# Approximate values from a learned model for known or invented materials (not simulated directly)

Crystal, Space group, Functional, Predicted band gap [eV]
La2SiTe, I41/amd, ML-hybrid DFT (HSE06), 0.0
CaY2Se4, P2/m, ML-G0W0 with spin-orbit coupling, 2.5